# Output of a DFT surrogate

[ML-r²SCAN with HSE06 band edges] ErS/InGaP2(001) Schottky junction (remark: this method failed a lab check; 4f levels left out): EF − Ev at the interface = 0.84 eV